Surrogate-model predictions

Crystal, Symmetry, Case, Theory, Binding energy (positive if they attract) (between neutral defects) [eV]
4H-SiC, P63mc, F at a C site paired with Sn in place of one Si atom, estimated HSE06, 1.22